formula	functional	remark	conduction band lineup (Si$_{0.53125}$Ge$_{0.46875}$ measured from Si$_{0.71875}$Ge$_{0.28125}$) [eV]
Si$_{1-x}$Ge$_x$ (x = 0.28125)/Si$_{1-x}$Ge$_x$ (x = 0.46875) heterostructure grown on Ge(110)	ML-HSE06 + SOC	this method failed a lab check	0.12